* LiTaOBr4 in C2: ML-r²SCAN with spin–orbit coupling r2SCAN+SOC band gap 2.36 eV
* LaTa12B6 in R-3m: ML-r2SCAN ħω_p,min 2.67 eV